* Sr2Sn (Pnma), at 300 K: ML-r2SCAN Cv-weighted anharmonic phonon linewidth as % of frequency 2.0
* hexagonal silver cobalt oxide (No. 194): ML-r2SCAN+U lattice vibrational free energy at 1000 K -195 meV/atom
* orthorhombic Zr6Si3As2Se6N (No. 47): ML-r2SCAN+rVV10 Young's modulus of elasticity 144 GPa
* cubic La4C3 (No. 220): ML-r2SCAN shifted to the HSE06 gap optical absorption edge at 10 μm⁻¹ (direct transitions only) 1.4 eV